Machine-learning estimates for materials that may not exist:

* BiIn2GaO8 (P31c): ML-r2SCAN meta-GGA effective mass (holes) 4.2 mₑ
* amorphous Zn58Ta42 oxide: ML-r2SCAN+rVV10 (remark: a learned potential made the glass) density ρ 7.00 g/cm^3
* amorphous Ti70Y21Mg9 oxide: ML-r2SCAN+rVV10 (remark: a learned potential made the glass) formation energy E_f -3.44 eV atom⁻¹
* Au2PaSb(111) surface (Fm-3m): ML-DFT (PBEsol) γ_surf 0.87 J m⁻²
* SrPt2 (Fd-3m), (331) surface: ML-r2SCAN meta-GGA γ_surf 1.24 J m⁻²
* Fm-3m Au(111) on P42/mmc PtS(110): ML-r2SCAN+rVV10 with HSE06 band edges (remark: this method failed a lab check) n-type SBH 0.82 eV
* RbAu (110)/Si (111) stack, fit 3: ML-r2SCAN+rVV10 with HSE06 band edges VBM of RbAu relative to Si 0.08 eV
* NbCuGa2 (P4/mmm): ML-r2SCAN meta-GGA heat of formation -0.30 eV atom⁻¹
* melt-quenched amorphous GaAsTeSe (atomic ratio Ga:As:Te:Se = 7:62:7:24): an ML model of a learned potential density ρ 4.65 g/cm^3
* Fm-3m CaS(100) on P-4m2 AlInAs2(112) [zincblende (110)]: ML-r2SCAN+rVV10 with HSE06 band edges VBM of CaS relative to AlInAs2 -1.42 eV
* amorphous Fe87B10Nb3 oxide: ML-r2SCAN+rVV10 (remark: a learned potential made the glass) formation energy E_f -2.11 eV atom⁻¹
* ZnMoTeO6 (P21212), N on Te's site: ML-r2SCAN+rVV10 with HSE06 band edges (remark: further charges may be stable) (0/-) acceptor level above the valence band 1.69 eV